| Formula | Symmetry | Theory | Hole effective mass [m0] |
|---|---|---|---|
| MoP2S2 | P3m1 | ML-r2SCAN+rVV10 | 0.95 |